Predictions of a model fitted to DFT for real and hypothetical materials

## sodium cyanate (NaOCN) (space group Cm, No. 8), calculated at 300 K
ML-r2SCAN+U results
90% thermal conductivity accumulation frequency: 149 cm^-1

## Sr2ZnSnSe4 (space group I-42m), at 300 K
ML-r2SCAN results
90% thermal conductivity accumulation frequency: 122 cm^-1

## K4Rb4CdCuCl12 (space group R-3c), at 300 K
ML-r2SCAN+rVV10 results
90% thermal conductivity accumulation frequency: 76 cm^-1

## K8Y4Np6PbO29 (space group P21), at 300 K
ML-r2SCAN results
90% thermal conductivity accumulation frequency: 212 cm^-1

## BaCuInP<sub>2</sub> (space group C2/m, No. 12), calculated at 300 K
ML-r2SCAN results
90% thermal conductivity accumulation frequency: 98 cm^-1

## HgAl2(P2O7)2 (space group P-1), at 300 K
ML-r2SCAN results
90% thermal conductivity accumulation frequency: 403 cm^-1

## Sr3ScInCl2O5 (space group Pc), at 300 K
ML-r2SCAN results
90% thermal conductivity accumulation frequency: 230 cm^-1

## NaAuI (space group Pmma, No. 51), calculated at 300 K
ML-r2SCAN+rVV10 results
90% thermal conductivity accumulation frequency: 93 cm^-1

## In2SeSO (space group I4mm, No. 107), evaluated at temperature T = 300 K
ML-r2SCAN+rVV10 results
90% thermal conductivity accumulation frequency: 165 cm^-1

## InBe2AgS4 (space group Cm, No. 8), evaluated at temperature T = 300 K
ML-r2SCAN results
90% thermal conductivity accumulation frequency: 206 cm^-1

## Sn2(CN2)Cl2 (space group C2/m), at 300 K
ML-r2SCAN results
90% thermal conductivity accumulation frequency: 160 cm^-1

## Sr2MgBiAs (space group P21/m), at 300 K
ML-r2SCAN+rVV10 results
90% thermal conductivity accumulation frequency: 92 cm^-1

## Be<sub>3</sub>MoN<sub>4</sub> (space group Pmn2<sub>1</sub>, No. 31), calculated at 300 K
ML-r2SCAN results
90% thermal conductivity accumulation frequency: 279 cm^-1

## RbNa<sub>3</sub>BiMo<sub>3</sub>O<sub>8</sub> (space group P-1, No. 2), calculated at 300 K
ML-r2SCAN+U results
90% thermal conductivity accumulation frequency: 227 cm^-1

## Hg3O4 (space group Pbam), at 300 K
ML-r2SCAN results
90% thermal conductivity accumulation frequency: 190 cm^-1

## BiCu<sub>3</sub>O<sub>2</sub>(SeO<sub>3</sub>)<sub>2</sub>F (space group Pmmn, No. 59), calculated at 300 K
ML-r2SCAN results
90% thermal conductivity accumulation frequency: 231 cm^-1

## Ag<sub>2</sub>CdSnS<sub>2</sub>Se<sub>2</sub> (space group Fmm2, No. 42), calculated at 300 K
ML-r2SCAN+rVV10 results
90% thermal conductivity accumulation frequency: 111 cm^-1

## LaInS<sub>3</sub> (space group Pnma, No. 62), calculated at 300 K
ML-r2SCAN results
90% thermal conductivity accumulation frequency: 142 cm^-1

## HoInS3 (space group P21/m), at 300 K
ML-r2SCAN+rVV10 results
90% thermal conductivity accumulation frequency: 111 cm^-1

## Sr9AlSnIN8 (space group F-43m), at 300 K
ML-r2SCAN results
90% thermal conductivity accumulation frequency: 124 cm^-1

## Zr<sub>2</sub>Ni<sub>2</sub>InBi (space group I-42d, No. 122), calculated at 300 K
ML-r2SCAN results
90% thermal conductivity accumulation frequency: 124 cm^-1

## AlZnP2S6 (space group Cm, No. 8), evaluated at temperature T = 300 K
ML-r2SCAN+rVV10 results
90% thermal conductivity accumulation frequency: 97 cm^-1

## Zr<sub>2</sub>TiSn<sub>3</sub>S<sub>12</sub> (space group Cm, No. 8), calculated at 300 K
ML-r2SCAN+rVV10 results
90% thermal conductivity accumulation frequency: 101 cm^-1

## GaCu<sub>2</sub>O<sub>2</sub>(AsO<sub>4</sub>) (space group Pnma, No. 62), calculated at 300 K
ML-r2SCAN results
90% thermal conductivity accumulation frequency: 206 cm^-1

## SrMgCdSb<sub>2</sub> (space group Cmc2<sub>1</sub>, No. 36), calculated at 300 K
ML-r2SCAN+rVV10 results
90% thermal conductivity accumulation frequency: 88 cm^-1

## PdAlF<sub>5</sub> (space group C2/c, No. 15), calculated at 300 K
ML-r2SCAN results
90% thermal conductivity accumulation frequency: 350 cm^-1

## Ag<sub>2</sub>BiGaS<sub>4</sub> (space group P-3m1, No. 164), calculated at 300 K
ML-r2SCAN results
90% thermal conductivity accumulation frequency: 158 cm^-1

## YMg<sub>2</sub>H<sub>7</sub> (space group P-1, No. 2), calculated at 300 K
ML-r2SCAN results
90% thermal conductivity accumulation frequency: 219 cm^-1

## Na<sub>3</sub>SbTe<sub>3</sub> (space group P2<sub>1</sub>3, No. 198), calculated at 300 K
ML-r2SCAN results
90% thermal conductivity accumulation frequency: 53.9 cm^-1

## AlGaSe<sub>3</sub> (space group Cm, No. 8), calculated at 300 K
ML-r2SCAN+rVV10 results
90% thermal conductivity accumulation frequency: 93 cm^-1

## Na<sub>2</sub>CuAs (space group Cmcm, No. 63), calculated at 300 K
ML-r2SCAN results
90% thermal conductivity accumulation frequency: 137 cm^-1

## Bi<sub>6</sub>MnTe<sub>10</sub> (space group R-3m, No. 166), calculated at 300 K
ML-r2SCAN+rVV10 results
90% thermal conductivity accumulation frequency: 78 cm^-1